ML-DD-RSH-CAM gives a substitutional antimony impurity at the molybdenum site (Sb(Mo)) in BaMoO4 (barium molybdenum oxide) (No. 88) (remark: further charges may be stable) a (0/1−) level relative to the valence band maximum of 3.31 eV.
ML-r2SCAN with HSE06 band edges predicts that a substitutional aluminum impurity at the germanium site (Al(Ge)) in AgGaGeS4 (No. 82) (in the growth that favours it most) (remark: further charges may be stable) has a midgap formation energy of 0.06 eV.
ML-r2SCAN+rVV10 with HSE06 band edges gives 1L-SnS in contact with Sb(01-12) (remark: this method failed a lab check) an electron injection barrier of 1.06 eV.
ML-r2SCAN+rVV10 gives amorphous Si84O12C4 at 2.289 g/cm³ (remark: a learned potential made the glass) an elastic modulus of 111 GPa.